ML-r²SCAN with HSE06 band edges gives YRh2 on ZnTe(110) (remark: this method failed a lab check) a hole barrier of 1.12 eV. ML-r²SCAN with HSE06 band edges gives Er₃Si₅/AlGaN₂(10-10) (remark: this method failed a lab check; 4f levels left out) a hole barrier of 2.66 eV.